Approximate values: calculated results with some random noise added.

Approximate HSE06 + spin-orbit coupling predicts the electron barrier from Al0.875Ga0.125Sb into AlSb for Al0.875Ga0.125Sb/AlSb on Al0.875Ga0.125Sb(001) to be about 0.1 eV.
Result for a complex of F replacing O and an O-site vacancy in c-indium sesquioxide, approximate HSE06 hybrid DFT level, binding energy E_b (neutral pair from neutral constituents, energy cost of separating the pair): 0.08 eV.
Density functional theory with approximate r2SCAN meta-GGA puts the E(impurity in Ge) − E(impurity in Si) for Mg in place of Ge or Si at the interface of Ge on Si(001) (1.69×10¹⁴ per cm²) at -1.05 eV.
At the approximate HSE06 hybrid DFT level, the dopant energy at the interface relative to that in bulk In0.5Ga0.5P for interfacial Si occupying Ga or In lattice sites in the In0.5Ga0.5P/GaAs(001) heterostructure (1.56×10¹⁴ per cm²) is 0.09 eV.
For reference, the approximate r²SCAN+rVV10 work of separation for a tetragonal CuAl2(110)/α-GaGeTe(0001) junction (remark: this method failed a lab check: work of separation) is about 0.9 J/m².
With exchange and correlation described by approximate HSE06 + spin-orbit coupling, the electron barrier from AlSb into InAs for the AlSb–InAs heterointerface, coherently strained to (001)-oriented Al0.875Ga0.125Sb is -1.57 eV.
In this work, the segregation energy ΔE_seg vs. bulk for a substitutional Se dopant on the Si site with 5 Ti and 2 Si neighbours (site 2) in an amorphous Ti0.50(Si,Ge)0.50 contact layer on Si0.5Ge0.5 (sample 4) at the approximate r²SCAN (VASP, relaxed) level is about -1.6 eV.
